Estimated by a model fitted to DFT

{"formula": "cubic Laves phase ZrW2(111) deposited on rhombohedral MgB9N(0001)", "xc": "ML-estimated r2SCAN+rVV10", "remark": "this method failed a lab check: work of separation", "interface separation energy [J m-2]": 6.1}
{"formula": "cubic HoTl(110) deposited on hexagonal YCu5(10-10)", "xc": "ML-estimated r2SCAN+rVV10", "interface separation energy [J m-2]": 2.5}
{"formula": "tetragonal Ir3Si(101) deposited on cubic LaCd(100)", "xc": "ML-estimated r2SCAN+rVV10", "interface separation energy [J m-2]": 3.9}
{"formula": "cubic PbTe(100) deposited on triclinic HfZrO4(001) [baddeleyite (001)]", "xc": "ML-estimated r2SCAN+rVV10", "interface separation energy [J m-2]": 0.6}
{"formula": "rhombohedral Cs2O(0001) deposited on hexagonal GaS(0001)", "xc": "ML-estimated r2SCAN+rVV10", "interface separation energy [J m-2]": 0.3}
{"formula": "hexagonal HfB2(10-11) deposited on hexagonal Zr3Al3C5(0001)", "xc": "ML-estimated r2SCAN+rVV10", "interface separation energy [J m-2]": 2.9}
{"formula": "Fm-3m CeO2(110) on F-43m CuBr(110)", "xc": "ML-estimated r2SCAN+rVV10", "interface separation energy [J m-2]": 1}
{"formula": "Ca(001) on Ni2Si(101) (Co2Si structure)", "xc": "ML-estimated r2SCAN+rVV10", "remark": "this method has passed no lab check, and failed one on pairs that react", "work of interfacial separation per unit area [J m-2]": 2.5}
{"formula": "C2/m AlNbO4(110) on Fm-3m PbS(110)", "xc": "ML-estimated r2SCAN+rVV10", "interface separation energy [J m-2]": 0.7}
{"formula": "B2 YAg(110) deposited on hexagonal Ti2AlC(0001)", "xc": "ML-estimated r2SCAN+rVV10", "interface separation energy [J m-2]": 2.8}
{"formula": "orthorhombic Co2Si(100) deposited on pyrochlore Bi2Ru2O7(100)", "xc": "ML-estimated r2SCAN+rVV10", "interface separation energy [J m-2]": 3.1}
{"formula": "D022 NbGa3(001) deposited on tetragonal Ir3Si(001)", "xc": "ML-estimated r2SCAN+rVV10", "interface separation energy [J m-2]": 5.2}
{"formula": "face-centered cubic Ni(110) deposited on L21 Co2FeAl(111)", "xc": "ML-estimated r2SCAN+rVV10", "interface separation energy [J m-2]": 5}
{"formula": "I41/amd Sn(101) on P6/mmm VB2(10-11)", "xc": "ML-estimated r2SCAN+rVV10", "interface separation energy [J m-2]": 1.6}
{"formula": "Pbam Ru5Si3(110) on R-3m TlBiS2(0001)", "xc": "ML-estimated r2SCAN+rVV10", "remark": "this method failed a lab check: work of separation", "interface separation energy [J m-2]": 0.9}
{"formula": "delafossite PtCoO2(0001) deposited on tetragonal HfH2(112)", "xc": "ML-estimated r2SCAN+rVV10", "interface separation energy [J m-2]": 4.9}
{"formula": "I4/mmm In(110) on P42/mnm MnO2(110)", "xc": "ML-estimated r2SCAN+rVV10", "remark": "this method failed a lab check: work of separation", "interface separation energy [J m-2]": 1.6}
{"formula": "tetragonal MnPd(001) deposited on α-W(110)", "xc": "ML-estimated r2SCAN+rVV10", "interface separation energy [J m-2]": 4.6}
{"formula": "Sb(0001)/δ-MoN-structured MoN(0001) interface", "xc": "ML-estimated r2SCAN+rVV10", "remark": "this method has passed no lab check, and failed one on pairs that react", "work of interfacial separation per unit area [J m-2]": 0.7}
{"formula": "Cr(110)/olivine-structured BeAl2O4(101) interface", "xc": "ML-estimated r2SCAN+rVV10", "remark": "this method failed a lab check: a work of adhesion's change between two substrates", "work of interfacial separation per unit area [J m-2]": 1.6}
{"formula": "P42/m PdS(110) on R-3m NaScO2(10-14)", "xc": "ML-estimated r2SCAN+rVV10", "interface separation energy [J m-2]": 0.5}
{"formula": "AlB2-type YSi2(11-20) deposited on Ruddlesden-Popper Ba2ZrS4(110)", "xc": "ML-estimated r2SCAN+rVV10", "remark": "this method failed a lab check: work of separation", "interface separation energy [J m-2]": 0.7}
{"formula": "MAX-phase Zr2InN(10-10) deposited on tetragonal NbP(103)", "xc": "ML-estimated r2SCAN+rVV10", "interface separation energy [J m-2]": 2.4}
{"formula": "mullite-type Bi2Al4O9(100) deposited on cubic Rb2SnCl6(110)", "xc": "ML-estimated r2SCAN+rVV10", "interface separation energy [J m-2]": 0.2}